{"formula": "(031)-oriented La₅NiTe₂ surface", "sg": "Pbam, orthorhombic", "xc": "ML-RPBE", "E_ads(N) from RPBE [eV]": -2.56}
{"formula": "(010)-oriented Zr₄Ni surface", "sg": "Cccm, orthorhombic", "xc": "an ML model of the study of adsorption in HSE06 (starting from r2SCAN's structures)", "HSE06 adsorption energy of COOH [eV]": -3.06}